Estimates, from a fitted model

Key facts about Yb2CuB4O10
• ML-estimated volume per atom: 10.1 Å^3
The ML-estimated bulk modulus of Sc₃AgO₆ is usually quoted as 200 GPa.
Nominal ML-estimated elastic constant C11 of SiZn₂: 101 GPa
Room-temperature ML-estimated band gap E_g of SrAlCuS3: 4.31 electron volts
IIRC the ML-estimated bulk modulus B of Ca3Ge5 is around 52 gigapascals.
The ML-estimated band gap of Cs3TaSe4 equals 2.24 eV.
Recall: the ML-estimated Debye temperature Θ_D of Ir₂Pd is 362 K.
ML-estimated band gap [CsDyZnTe₂.₁Se₀.₉] = 1.4 electron volts